amorphous Si59Sr41 oxide was studied in ML-r2SCAN+rVV10 (remark: a learned potential made the glass), where its dens. equals 3.39 g/cm3. Within ML-r2SCAN+rVV10, non-crystalline Se$_{0.88}$Sn$_{0.12}$ (remark: a learned potential made the glass) is found to have a dens. of 4.44 g/cm3.